{"compound": "Si(111) (Fd-3m)/RbHoS2(11-20) (R-3m) interface, lattice match 2", "method": "ML-r2SCAN+rVV10 with HSE06 band edges", "remark": "4f levels left out", "valence band offset Ev(Si) − Ev(RbHoS2) [eV]": 2.0}
{"compound": "B15Br10Bi4", "space_group": "P-1, triclinic", "method": "ML-r2SCAN+rVV10", "hole mass [m_e]": 1.6}
{"compound": "Ta4NiGe", "space_group": "I422, tetragonal", "method": "ML-r2SCAN", "plasma energy [eV]": 2.7}
{"compound": "Al2O3–Y2O3–SiO2 glass (60 mol% Al2O3, 21.8 mol% Y2O3, 18.2 mol% SiO2)", "method": "ML-r2SCAN+rVV10", "remark": "a learned potential made the glass", "E [GPa]": 126}
{"compound": "ZnTlAlSe4", "space_group": "I-4", "method": "ML-HSE06", "electronic part of the relative permittivity (εel)": 6.9}
{"compound": "ScH2Cl", "space_group": "R-3m, rhombohedral", "method": "ML-r2SCAN+rVV10", "remark": "without LO-TO splitting", "highest optical phonon frequency at Γ [cm-1]": 1300}
{"compound": "Ba3SnO(110) (Pm-3m)/Mo2N(001) (I41/amd) junction", "method": "ML-r2SCAN+rVV10", "remark": "this method failed a lab check", "ideal work of separation [J/m2]": 1.1}
{"compound": "LaAlO3(11-20) (R-3c)/LaCuOS(101) (P4/nmm) junction", "method": "ML-r2SCAN+rVV10", "remark": "this method failed a lab check", "ideal work of separation [J/m2]": 1.2}
{"compound": "Ta2Ni on an InAlP2(110) substrate", "method": "ML-r2SCAN", "specific interfacial energy [J/m2]": 0.6}
{"compound": "CaMg9Zn2", "space_group": "I41/amd, tetragonal", "method": "ML-r2SCAN", "formation energy [eV per atom]": -0.1}
{"compound": "Ar(111) (Fm-3m)/ZrO2(100) (P42/nmc) junction", "method": "ML-r2SCAN+rVV10", "remark": "this method failed a lab check", "ideal work of separation [J/m2]": 0.2}
{"compound": "CrSi2", "space_group": "P6222, hexagonal", "system": "H_i, growth conditions most conducive to defect formation", "method": "ML-r2SCAN with HSE06 band edges", "remark": "further charges may be stable", "formation energy (EF = Eg/2) [eV]": 2.5}